Estimates from a network trained on simulations for materials that may not exist (not simulated directly).

Crystal  Method  ΦBn [eV]
Zn(0001) coating on NaCl(110)  ML-r2SCAN+rVV10 with HSE06 band edges  2.83
Ag(111) coating on MgCO3(10−14)  ML-r2SCAN+rVV10 with HSE06 band edges  2.68
W(110) coating on Sn-terminated SrSnO3(010)  ML-r2SCAN+rVV10 with HSE06 band edges  0.32
Ni(111) coating on KBr(110)  ML-r2SCAN+rVV10 with HSE06 band edges  2.10
Y(0001) coating on Sc2Si2O7(110)  ML-r2SCAN+rVV10 with HSE06 band edges  1.19
Ir(001) coating on LaPO4(001)  ML-r2SCAN+rVV10 with HSE06 band edges  3.94
Bi(0001) coating on LaOCl(001)  ML-r2SCAN+rVV10 with HSE06 band edges  1.81
Sb(0001) coating on KCl(001)  ML-r2SCAN+rVV10 with HSE06 band edges  3.60
Os(0001) coating on MgWO4(−111)  ML-r2SCAN+rVV10 with HSE06 band edges  1.14
Ni(111) on BaWO4(101) (scheelite structure)  ML-r2SCAN+rVV10 with HSE06 band edges  2.50
NiAl(110) on BaWO4(001) (scheelite structure)  ML-r2SCAN+rVV10 with HSE06 band edges  1.81
Pb(001) on ThO2(111) (fluorite structure)  ML-r2SCAN+rVV10 with HSE06 band edges  2.60
TiN(001) on Si3N4(10−10) (α-silicon nitride structure)  ML-r2SCAN+rVV10 with HSE06 band edges  3.55
CuPd(110) coating on MgGa2O4(001)  ML-r2SCAN+rVV10 with HSE06 band edges  1.87
Ru(0001) coating on Ta2O5(100)  ML-r2SCAN+rVV10 with HSE06 band edges  1.21
Pt(001) coating on brookite-structured TiO2(001)  ML-r2SCAN+rVV10 with HSE06 band edges  1.12
Sb(0001) coating on Sr-terminated SrHfO3(010)  ML-r2SCAN+rVV10 with HSE06 band edges  3.81
Sr(111) on Ta3N5(110) (pseudobrookite structure)  ML-r2SCAN+rVV10 with HSE06 band edges  0.13
Al(111) on LiGaO2(010) (β-NaFeO2 structure)  ML-r2SCAN+rVV10 with HSE06 band edges  0.85
Mo(110) on KMgF3(110) (cubic perovskite structure)  ML-r2SCAN+rVV10 with HSE06 band edges  3.10
Ag(001) coating on YAlO3(010)  ML-r2SCAN+rVV10 with HSE06 band edges  4.17
Tl(0001) coating on Sr2TiO4(001)  ML-r2SCAN+rVV10 with HSE06 band edges  0.93
Cr(110) coating on LaOCl(001)  ML-r2SCAN+rVV10 with HSE06 band edges  1.39
TiN(001) coating on Al2SiO5(101)  ML-r2SCAN+rVV10 with HSE06 band edges  1.80